Learned estimates of DFT results for known or invented materials

ML-r2SCAN+rVV10 gives CsHo<sub>3</sub>Se<sub>5</sub> (Pmmm, no. 47) a DOS effective mass m*<sub>DOS</sub> (holes) of 1.26 m_0.
ML-r²SCAN gives Ba<sub>3</sub>AgNb<sub>2</sub>O<sub>9</sub> (C2/m, no. 12) a DOS effective mass m*<sub>DOS</sub> (holes) of 2.94 m_0.
ML-r²SCAN gives KLi2YMg2ZnAs4 (P-1) a DOS effective mass m*<sub>DOS</sub> (holes) of 1.10 m_0.
ML-r2SCAN+rVV10 predicts that Zn8B12O25 (Amm2) has a DOS effective mass m*<sub>DOS</sub> (holes) of 5.3 m_0.
ML-r²SCAN gives NaCrOS (Cc) a DOS effective mass m*<sub>DOS</sub> (holes) of 5.6 m_0.
ML-r²SCAN gives NiPbP<sub>14</sub> (Pnma, no. 62) a DOS effective mass m*<sub>DOS</sub> (holes) of 2.77 m_0.
ML-r²SCAN gives Na<sub>2</sub>LiAg<sub>3</sub>Cl<sub>6</sub> (C2/m, no. 12) a DOS effective mass m*<sub>DOS</sub> (holes) of 5.0 m_0.
ML-r2SCAN+rVV10 predicts that C<sub>7</sub>H<sub>8</sub>FNb<sub>3</sub>O<sub>4</sub> (Cc, no. 9) has a DOS effective mass m*<sub>DOS</sub> (holes) of 9.7 m_0.
ML-r²SCAN gives KTiZn<sub>2</sub>NO<sub>3</sub> (P-1, no. 2) a DOS effective mass m*<sub>DOS</sub> (holes) of 5.7 m_0.
ML-r2SCAN+rVV10 gives C14H20AlSi2 (P21) a DOS effective mass m*<sub>DOS</sub> (holes) of 8.0 m_0.
ML-r2SCAN+rVV10 predicts that TiSiTe<sub>4</sub> (Cmc2<sub>1</sub>, no. 36) has a DOS effective mass m*<sub>DOS</sub> (holes) of 0.86 m_0.
ML-r2SCAN+rVV10 predicts that C<sub>16</sub>H<sub>24</sub>Br<sub>4</sub>N<sub>2</sub>Cu (C2, no. 5) has a DOS effective mass m*<sub>DOS</sub> (holes) of 8.1 m_0.
ML-r2SCAN+rVV10 predicts that LuOAt (P4/nmm) has a DOS effective mass m*<sub>DOS</sub> (holes) of 2.82 m_0.
ML-r²SCAN gives Be<sub>2</sub>NbNi<sub>3</sub>Sb<sub>3</sub> (Cc, no. 9) a DOS effective mass m*<sub>DOS</sub> (holes) of 1.47 m_0.
ML-r2SCAN+U gives Ni<sub>2</sub>S<sub>3</sub>O<sub>8</sub> (C2/c, no. 15) a DOS effective mass m*<sub>DOS</sub> (holes) of 7.1 m_0.
ML-r²SCAN predicts that AgAl5S8 (F-43m) has a DOS effective mass m*<sub>DOS</sub> (holes) of 6.5 m_0.
ML-r²SCAN gives Ra<sub>5</sub>Sr<sub>10</sub>Te<sub>3</sub>W<sub>2</sub>O<sub>30</sub> (P-1, no. 2) a DOS effective mass m*<sub>DOS</sub> (holes) of 8.8 m_0.
ML-r2SCAN+rVV10 gives Cs₃SmP₂S₈ (P1) a DOS effective mass m*<sub>DOS</sub> (holes) of 4.2 m_0.
ML-r²SCAN predicts that Ba<sub>2</sub>AcSbO<sub>6</sub> (R-3, no. 148) has a DOS effective mass m*<sub>DOS</sub> (holes) of 8.4 m_0.
ML-r2SCAN+U gives BaNa(AsS4)2 (C2/m) a DOS effective mass m*<sub>DOS</sub> (holes) of 2.63 m_0.
ML-r2SCAN+U gives Mn<sub>2</sub>MgZr(CO<sub>3</sub>)<sub>4</sub> (P-1, no. 2) a DOS effective mass m*<sub>DOS</sub> (holes) of 9.7 m_0.
ML-r²SCAN predicts that rubidium metaarsenite (Pbcm, no. 57) has a DOS effective mass m*<sub>DOS</sub> (holes) of 8.9 m_0.
ML-r2SCAN+rVV10 gives CsYMnS<sub>3</sub> (Cmcm, no. 63) a DOS effective mass m*<sub>DOS</sub> (holes) of 7.3 m_0.
ML-r2SCAN+rVV10 predicts that Ag<sub>3</sub>Ga<sub>3</sub>SiSe<sub>8</sub> (P-4, no. 81) has a DOS effective mass m*<sub>DOS</sub> (holes) of 2.17 m_0.